Estimates, from a fitted model

Columns: ML-estimated transverse sound velocity [km·s⁻¹]; ML-estimated volume per atom [Å³]
Zr3Fe8Cu is 2.98 14.09
Cs3AlN2 is 1.43 27.3
SrLi0.75Na0.25InS3 is 2.54 22.9
LiAlFeCo2O6 is 3.86 9.60
Ca2SiSe4 is 2.22 27.1
Fe1.8Mn0.75Sn1.2Sb0.25 is 2.48 15.58
LiTbGe is 2.91 20.4
Co5Si3 is 3.64 11.12
As2DyCu2 is 2.26 17.63
V0.96Ga0.04 is 2.70 13.79
Nb0.9Ti0.1FeSb is 3.16 17.30
Gd5(SnTe)2 is 1.94 28.5
In0.94Fe0.06Sb is 1.90 32.1
P1.92V0.08O5 is 3.36 12.77
FeOsGe is 2.53 13.29
Cs0.2K0.8B5.67 is 6.3 11.12
Cd2Nb6O17 is 3.12 11.92
Zr1.12Ir0.9408Ru0.0392Sb0.9 is 2.50 20.2
AlTiNi2Sb2 is 2.98 17.45
ZrZnCo2Sb3 is 2.72 19.22
CsRhI3Br is 1.16 38.2
LuGe (lutetium monogermanide) is 2.54 21.1
CaMgTi2Se6 is 2.35 22.9